Estimated by a model fitted to DFT

ZnSe (F-43m), Ru migration by the interstitial mechanism, zinc-blende, charge +1 by surrogate r²SCAN → migration barrier 0.62 eV
zinc-blende SiGe, Sb–Se defect pair (Sb_Si–Se_Si), long-range-ordered alloy by estimated HSE → pairing energy (Sb_Si⁺¹ + Se_Si⁰ → (Sb_Si–Se_Si)⁺¹, positive means attraction) 0.16 eV
wurtzite AlN, C–Sn defect pair (C_N–Sn_Al) by estimated HSE (remark: shallow levels aren't counted) → transition level ε(+4/+1) measured from the VBM 0.05 eV
wurtzite GaN, Be–Ga defect pair (Be_i–Ga_i) by ML-HSE → pairing energy (neutral defects, positive means attraction) 0.7 eV
rhombohedral AlLaO3 (R-3c), C–F defect pair (C_Al–F_O) by surrogate HSE → pairing energy (C_Al⁺³ + F_O⁺¹ → (C_Al–F_O)⁺⁴, positive means attraction) 0.11 eV
α-quartz GeO2, P–Fe defect pair (P_O–Fe_i) by estimated HSE → pairing energy (P_O⁺¹ + Fe_i⁺² → (P_O–Fe_i)⁺³, positive means attraction) -0.22 eV
alpha-quartz SiO2 (P3221), Na on Si's site next to interstitial Li by estimated HSE → pairing energy (Fermi energy at mid-gap, positive means attraction) 3.32 eV
monoclinic HfO2, Sn–N defect pair (Sn_Hf–N_i) by ML-HSE → pairing energy (Sn_Hf⁰ + N_i⁻³ → (Sn_Hf–N_i)⁻³, positive means attraction) 0.41 eV
beta-Ga2O3, Al–Fe defect pair (Al_Ga–Fe_i) by estimated HSE → pairing energy (Al_Ga⁰ + Fe_i⁰ → (Al_Ga–Fe_i)⁰, positive means attraction) 0 eV
TiO2 (I41/amd), Ru migration by the interstitial mechanism, anatase, charge +1 by surrogate r²SCAN → migration barrier 1.24 eV
α-Al2O3, Ge–Na defect pair (Ge_Al–Na_Al) by ML-estimated HSE (remark: shallow levels aren't counted) → transition level ε(+1/0) measured from the VBM 0.88 eV
tetragonal ZrO2 (P42/nmc), interstitial Ni (Ni_i) diffusion, tetragonal, q = +3 by surrogate r²SCAN → migration barrier 2.36 eV
zinc-blende GaP (F-43m), Sn–Te defect pair (Sn_Ga–Te_P) by surrogate HSE → pairing energy (neutral defects, positive means attraction) -0.24 eV
zinc-blende GaSb (F-43m), Te–Cr defect pair (Te_Sb–Cr_i) by ML-HSE (remark: shallow levels aren't counted) → transition level ε(+2/+1) measured from the VBM 0.14 eV
B4 ZnO, defect pair of a N atom occupying an O lattice site and a B atom occupying a Zn lattice site by estimated HSE → pairing energy (Fermi energy at mid-gap, positive means attraction) 0.97 eV
monoclinic ZrHfO4 (Pc), Sc–O defect pair (Sc_Zr–O_i), long-range-ordered alloy by estimated HSE (remark: shallow levels aren't counted) → transition level ε(+2/+1) measured from the VBM 0.63 eV
diamond cubic Si (Fd-3m), S–Fe defect pair (S_Si–Fe_i) by ML-estimated HSE → pairing energy (S_Si⁺¹ + Fe_i⁰ → (S_Si–Fe_i)⁺¹, positive means attraction) 0.73 eV
cubic Sc2O3 (Ia-3), Co–H defect pair (Co_i–H_i) by ML-estimated HSE (remark: shallow levels aren't counted) → transition level ε(+3/+2) measured from the VBM 2.4 eV
diamond-cubic Ge, S–Cu defect pair (S_Ge–Cu_i) by surrogate HSE → pairing energy (S_Ge⁰ + Cu_i⁺¹ → (S_Ge–Cu_i)⁺¹, positive means attraction) 0.79 eV
4H-SiC (P63mc), Sb–Ni defect pair (Sb_C–Ni_i) by estimated HSE → pairing energy (neutral defects, positive means attraction) 0.94 eV
cubic MgO (Fm-3m), Al–Zn defect pair (Al_Mg–Zn_Mg) by surrogate HSE → pairing energy (Al_Mg⁺¹ + Zn_Mg⁻¹ → (Al_Mg–Zn_Mg)⁰, positive means attraction) 0.54 eV
C (Fd-3m), O on C's site next to interstitial C by ML-estimated HSE → pairing energy (O_C⁻¹ + C_i⁰ → (O_C–C_i)⁻¹, positive means attraction) 5.74 eV
monoclinic ZnGaInO4 (P2/m), Be–Hf defect pair (Be_Zn–Hf_In), long-range-ordered alloy by ML-HSE → pairing energy (neutral defects, positive means attraction) 0.1 eV
rutile SnO2 (P42/mnm), Na on Sn's site next to interstitial Cu by ML-predicted HSE (remark: shallow levels aren't counted) → transition level ε(+1/0) measured from the VBM 0.77 eV
cubic GaAs (F-43m), interstitial Hf (Hf_i) diffusion, zinc-blende, q = +2 by ML-HSE → migration barrier 1.68 eV
beta-Si3N4, Cd–Zr defect pair (Cd_Si–Zr_Si) by ML-predicted HSE (remark: shallow levels aren't counted) → transition level ε(-1/-2) measured from the VBM 1.71 eV
cubic ZnTe (F-43m), interstitial Fe (Fe_i) diffusion, zinc-blende, q = +3 by ML-estimated r²SCAN → migration barrier 0.8 eV
CdTe (F-43m), W migration by the interstitial mechanism, zinc-blende, charge +2 by ML-estimated r²SCAN → migration barrier 0.99 eV
tetragonal GaInAs2 (P-4m2), interstitial Si (Si_i) diffusion, ordered zinc-blende, q = -2 by surrogate r²SCAN → migration barrier 0.77 eV
c-In2O3, Li–Ti defect pair (Li_In–Ti_In) by ML-estimated HSE → pairing energy (Li_In⁺¹ + Ti_In⁺¹ → (Li_In–Ti_In)⁺², positive means attraction) 0.04 eV
h-BN (P63/mmc), C on N's site next to I on N's site by ML-estimated HSE → pairing energy (neutral defects, positive means attraction) 2.54 eV
wurtzite BeO (P63mc), Hf on Be's site next to Li on Be's site by ML-estimated HSE → pairing energy (Hf_Be⁺¹ + Li_Be⁻¹ → (Hf_Be–Li_Be)⁰, positive means attraction) 0.88 eV